Estimates, from a fitted model

Table. ML-estimated low-frequency dielectric constant.
GdCO3 | 11.0
SrLa2PtO5 | 25.5
Li3MnBr5 | 8.1
Dy2NiO4 | 20.3
Gd0.98Dy0.01Er0.0025Tb0.0075AlO3 | 18.7
Mg0.12Ni0.88O | 11.3
GdNi3ZnAs7O19 | 8.5
Co0.77Mn2.23O4 | 12.2